Estimated by a model fitted to DFT

Calculations on Sr migration by the vacancy mechanism in ZnO (P63mc) (wurtzite, on Zn's site, paired with a vacancy of Zn, charge -2) with ML-predicted r2SCAN yield a migration barrier of 1.48 eV.